Calculated results with some random noise added

## HfO2, diffusing Sn interstitials in charge state +4, polar orthorhombic
approximate r2SCAN results
remark: r2SCAN's barrier changed by +0.41 eV from the smaller supercell to the larger, so it may not be converged in the cell's size
hopping barrier for long-range diffusion (along [0 0 1]): 2.35 eV

## theta-Al2O3, nearest-neighbor pair of an oxygen vacancy and a Hf_Al substitution
approximate HSE06 results
0/-1 level relative to the VBM: 5.78 eV

## m-ZrO2, V_O defect adjacent to the Al-on-Zr substitution
approximate HSE06 results
charge transition level (0/-1) below the conduction band minimum: 0.42 eV

## wurtzite AlN, nearest-neighbor pair of Hf on the Al site and substitutional Hf on the Al sublattice
approximate HSE06 results
binding energy (positive if they attract) (Hf_Al(0) + Hf_Al(0) → Hf_Al–Hf_Al(0)): 1.65 eV

## wurtzite GaN in P63mc, substitutional C on the N site and Sn occupying one Ga site on neighbouring sites
approximate HSE06 results
E_C − ε(+1/0): 3.28 eV